Calculated results with some random noise added

monoclinic HfO2, complex of C in place of one O atom and W substituting for Hf by approximate HSE06 (remark: the host may rearrange around C_O–W_Hf(+7); C_O–W_Hf(+7) may not be converged; C_O–W_Hf can rearrange into a lower defect) => binding energy (positive if they attract) (C_O(+5) + W_Hf(+2) → C_O–W_Hf(+7)) -1.4 eV
α-Al2O3, fluorine at an oxygen site beside carbon on the oxygen site by approximate HSE06 (remark: C_O–F_O(-1) has rearranged away from the named sites) => ε(0/-1) referenced to the valence band edge 4.62 eV
rutile SnO2 (P42/mnm), Al_Sn substitution next to substitutional Al on the Sn sublattice by approximate HSE06 => location of ε(0/-1) above the valence band edge 0.77 eV
Au (Fm-3m), copper hopping via vacancies, fcc, on Au's site, paired with a vacancy of Au by approximate r2SCAN => activation energy for migration (in all three dimensions) 0.48 eV
4H-SiC (P63mc), complex of carbon replacing a silicon atom and a missing silicon atom by approximate HSE06 (remark: C_Si–v_Si(+1) can rearrange into a lower defect; C_Si–v_Si can rearrange into a lower defect) => E(+1/0) − E_VBM -0.2 eV
monoclinic ZrO2, F at an interstitial site paired with substitutional F on the O site at nearest-neighbour distance by approximate HSE06 (remark: F_O–F_i can rearrange into a lower defect; the host may rearrange around F_i(0); F_i can rearrange into a lower defect) => binding energy (positive if they attract) (between neutral defects) 4.29 eV
Sc2O3 (Ia-3), +2 state of interstitial Ru atoms, bixbyite by approximate HSE06 (remark: At the highest saddle the closed shell isn't the lowest electronic state; If the spin changes on the way, to 2 unpaired electrons, the barrier in r2SCAN could be as low as 3.01 eV; If the spin changes on the way, to 2 unpaired electrons, the barrier in HSE06 could be as low as 3.08 eV) => long-range migration barrier (in all three dimensions) 3.54 eV
SiGe, ordered as zinc blende (the real alloy is random), P_Si-V_Ge pair by approximate HSE06 (remark: P_Si–v_Ge(0) can rearrange into a lower defect; P_Si–v_Ge(-1) can rearrange into a lower defect) => 0/-1 level relative to the VBM 0.15 eV
wurtzite ZnO, complex of a Mg_Zn substitution and a S atom occupying an O site by approximate HSE06 => binding energy (positive if they attract) (Fermi level at the conduction band's bottom) 0 eV
α-quartz SiO2 (P3221), C_O-Mg_Si pair by approximate HSE06 (remark: the host may rearrange around Mg_Si(0)) => neutral-state association energy 5.13 eV
β-Ga2O3, sulfur atom occupying an oxygen site beside hafnium on the gallium site by approximate HSE06 => +3/+1 charge-state transition energy above the VBM 1.14 eV
Hf0.5Zr0.5O2 in hafnia's polar orthorhombic form, with Hf and Zr in alternate (001) planes, C_O-Y_Zr complex by approximate HSE06 => pair binding energy (C_O(0) + Y_Zr(-1) → C_O–Y_Zr(-1)) 0 eV
bixbyite In2O3, Ge substituting for In next to the Ge-on-In substitution by approximate HSE06 => binding energy at E_F = the conduction band's bottom -0.12 eV
HfSiO4 (I41/amd), N on O's site next to Si on Hf's site by approximate HSE06 => thermodynamic +1/0 level above the valence band 2.19 eV
beta-Si3N4 (P63/m), single Ge atom replacing Si and C occupying one N site on neighbouring sites by approximate HSE06 => (0/-1) level measured from the valence band maximum 2.49 eV